Na4CdP2 (R-3m) was studied in ML-r2SCAN+rVV10, where its hole mass (along c) equals 2.20 m_e.
Within ML-r2SCAN, LaTl3 (Pm-3m) is found to have a bulk over shear modulus of 2.35.